MnAl2Sb8RhPb3 (Amm2), (001) surface by ML-RPBE => electron work function 4.15 eV
orthorhombic Al3AsS3 (Pmn21) by ML-r2SCAN => electronic contribution to the dielectric constant from r2SCAN 5.27
melt-quenched amorphous La0.59Si0.41O0.85N0.57 by ML-HSE06 (remark: a learned potential made the glass) => predicted band gap (tail states included) 3.79 eV
ScAl3 in contact with AlN(0001) by ML-r2SCAN with HSE06 band edges (remark: this method failed a lab check) => φ_Bn 2.44 eV